Ca2SrPo3 (space group Immm) by ML-r2SCAN+rVV10 => effective electron mass in the c direction 0.44 mₑ
AgCaSbF6 (space group P65) by ML-r2SCAN shifted to the HSE06 gap+SOC => refractive index n (λ = 589 nm) 1.66